monoclinic TiW (#11), neutral tungsten monovacancy (V_W), W-rich chemical potentials by ML-r2SCAN => E_form 2.98 eV
hexagonal Hf₆RhSe₂ (#189), neutral hafnium monovacancy (V_Hf), Hf-rich chemical potentials by ML-r2SCAN => E_form 2.19 eV
orthorhombic MnRh₄Al₃ (#47), neutral manganese monovacancy (V_Mn), Mn-rich chemical potentials by ML-r2SCAN => E_form 1.84 eV
rhombohedral Zn₄Se₃S (#160), neutral zinc monovacancy (V_Zn), Zn-rich chemical potentials by ML-r²SCAN+rVV10 => E_form 3.66 eV
TiSr8 (R32), neutral Sr vacancy, Sr-rich by ML-r2SCAN => E_form 0.98 eV
Ba2As2TeO9 (P-1), neutral Ba vacancy, Ba-rich by ML-r2SCAN => E_form 10.36 eV
tetragonal NdSiTe (#129), neutral tellurium monovacancy (V_Te), Te-rich chemical potentials by ML-r2SCAN => E_form 1.86 eV
tetragonal RhCuAl₂ (#123), neutral aluminum monovacancy (V_Al), Al-rich chemical potentials by ML-r2SCAN => E_form 1.27 eV
orthorhombic CeMg₂Al₂Cu₃Se₉ (#31), neutral copper monovacancy (V_Cu), Cu-rich chemical potentials by ML-r2SCAN => E_form 0.44 eV
tetragonal Ga₂C (#119), neutral carbon monovacancy (V_C), C-rich chemical potentials by ML-r2SCAN => E_form 0.32 eV
triclinic Ba₄Ca₁₂LaSbSe₁₆ (#2), neutral selenium monovacancy (V_Se), Se-rich chemical potentials by ML-r²SCAN+rVV10 => E_form 5.10 eV
PbB2Se4 (I422), neutral Pb vacancy, Pb-rich by ML-r2SCAN => E_form 2.43 eV
tetragonal SrMg₂C₂ (#115), neutral strontium monovacancy (V_Sr), Sr-rich chemical potentials by ML-r2SCAN => E_form 2.12 eV
monoclinic Sr₂SiO₄ (#14), neutral silicon monovacancy (V_Si), Si-rich chemical potentials by ML-r2SCAN => E_form 12.63 eV
Cs3SiTe3 (C2/m), neutral Cs vacancy, Cs-rich by ML-r2SCAN => E_form 3.06 eV
TlAsO3 (R-3), neutral As vacancy, As-rich by ML-r²SCAN+U => E_form 7.63 eV
hexagonal TlPb₂LaSnSe₄S (#186), neutral sulfur monovacancy (V_S), S-rich chemical potentials by ML-r²SCAN+rVV10 => E_form 3.09 eV
rhombohedral Cs₂Hf(FeO₃)₂ (#166), neutral oxygen monovacancy (V_O), O-rich chemical potentials by ML-r2SCAN => E_form 4.41 eV
rhombohedral As₂Te₂Se (#166), neutral arsenic monovacancy (V_As), As-rich chemical potentials by ML-r²SCAN+rVV10 => E_form 1.07 eV
La3MnSi5 (P-62m), neutral Mn vacancy, Mn-rich by ML-r2SCAN => E_form 0.50 eV
Y2Mo3O12 (Pbcn), neutral O vacancy, O-rich by ML-r2SCAN => E_form 5.42 eV
tetragonal MgCrSi₄O₁₀ (#130), neutral oxygen monovacancy (V_O), O-rich chemical potentials by ML-r2SCAN => E_form 5.62 eV
orthorhombic LaIrAl (#62), neutral lanthanum monovacancy (V_La), La-rich chemical potentials by ML-r2SCAN => E_form 2.96 eV
triclinic LaMg₂AlRh₂O₁₀ (#1), neutral magnesium monovacancy (V_Mg), Mg-rich chemical potentials by ML-r2SCAN => E_form 7.29 eV
tetragonal Hf₂₆V₂Mo₄C₁₉N₁₃ (#123), neutral nitrogen monovacancy (v_N), N-rich chemical potentials by ML-r2SCAN => E_form 1.24 eV
cubic Ti₄C₃O (#221), neutral oxygen monovacancy (V_O), O-rich chemical potentials by ML-r2SCAN => E_form 5.40 eV
trigonal Ca₄Cd₂As₂Se₃ (#164), neutral selenium monovacancy (V_Se), Se-rich chemical potentials by ML-r²SCAN+rVV10 => E_form 5.21 eV
monoclinic Rb₃NiTe₃ (#14), neutral tellurium monovacancy (V_Te), Te-rich chemical potentials by ML-r²SCAN+rVV10 => E_form 1.61 eV
M-LiTa₃O₈, neutral lithium monovacancy (V_Li), Li-rich chemical potentials by ML-r2SCAN => E_form 6.02 eV
orthorhombic Y₄ZnInO (#63), neutral oxygen monovacancy (V_O), O-rich chemical potentials by ML-r2SCAN => E_form 6.51 eV
trigonal Ta₃Ni₃PdAu₄O (#164), neutral nickel monovacancy (V_Ni), Ni-rich chemical potentials by ML-r2SCAN => E_form 1.33 eV
orthorhombic LaZr₄N₆ (#63), neutral nitrogen monovacancy (V_N), N-rich chemical potentials by ML-r2SCAN => E_form 3.51 eV